Calculated results with some random noise added

compound & space group & system & functional & transition level below conduction band (+1/0) [eV] \\
\hline
alpha-aluminum(III) oxide & No. 167 & C$_{\mathrm{O}}$–N$_{\mathrm{O}}$ pair & approximate hybrid DFT (HSE06) & 4.99 \\
β-gallium sesquioxide & No. 12 & Cl$_{\mathrm{O}}$–N$_{\mathrm{O}}$ pair & approximate hybrid DFT (HSE06) & 2.09 \\